Estimates for ideal, clean interfaces

{"compound": "Pnma PdGe(111) on Cmmm Nb5B6(010)", "method": "ML-estimated r2SCAN+rVV10", "work of separation (WoS) [J m-2]": 3.6}